Surrogate-model predictions for materials that may not exist (not simulated directly).

| Formula | Space group | System | Functional | Remark | Result |
|---|---|---|---|---|---|
| LiMnSe2 | Fd-3m | Mn and Se on each other's sites, charge: 0 | ML-DFT (r2SCAN) | - | E_f (close antisite pair) 3.26 eV |
| orthorhombic Al₃Sr₃Zn₂ (111) | #63 | - | ML-DFT (r2SCAN) | - | electron work function 2.53 eV |
| trigonal LiRhS₂ | #156 | - | ML-r2SCAN+rVV10 | - | enthalpy of formation -0.92 eV/atom |
| monoclinic ordered MgSiAs₁.₅P₀.₅ | #5 | - | ML-r2SCAN and r2SCAN+rVV10 | - | total (electronic + ionic) dielectric constant 10.6 |
| GaAs₀.₃₁₂₅Sb₀.₆₈₇₅/Al₀.₈₇₅Ga₀.₁₂₅Sb, pseudomorphic on InAs(001) | - | - | ML-HSE06 with spin–orbit coupling | this method failed a lab check | band offset CBM(Al₀.₈₇₅Ga₀.₁₂₅Sb) − CBM(GaAs₀.₃₁₂₅Sb₀.₆₈₇₅) 0.72 eV |
| monoclinic CuLiO₂ | #14 | - | ML-hybrid DFT (HSE06) | - | predicted energy gap 2.35 eV |
| trigonal Bi₂O₃Sc (101̄1) | #164 | - | ML-r2SCAN+rVV10 | - | electron work function 4.13 eV |
| trigonal Mg₄O₉Ta₂ | #150 | - | ML-HSE06, on the structure from r2SCAN+U | - | ε_inf 3.50 |
| orthorhombic Bi₁₀Ge₃In₁₀Sr₆ | #71 | - | ML-r2SCAN+rVV10 | - | unscreened plasma frequency 2.73 eV |
| amorphous C47Si35N18 at 2.903 g/cm³ | - | - | ML-r2SCAN+rVV10 | a learned potential made the glass | elastic modulus 287 GPa |
| tetragonal Ge₂Ni₂Pu | #129 | - | ML-DFT (r2SCAN) | - | compression modulus 127 GPa |
| CuGa₂/Si (001) metal-semiconductor junction | - | - | ML-DFT (r2SCAN) | - | interfacial energy γ 0.85 J m-2 |